Estimated by a model fitted to DFT

When a single Mo atom replacing Hf immediately neighbouring Hf occupying one O site in monoclinic HfO2 (P21/c) is calculated with ML-HSE06, the binding energy (Fermi level at the conduction band's bottom) is 2.05 eV.

We ran ML-HSE06 on a complex of lithium on the gallium site and yttrium replacing a gallium atom in wurtzite GaN and found that its binding energy (Fermi level at the conduction band's bottom) is 0.16 eV.

We ran estimated HSE06 on the 1NN complex of the Pt_C substitutional defect with an interstitial N atom in 3C-SiC and found that its pair binding energy at total charge -1 is 1.66 eV.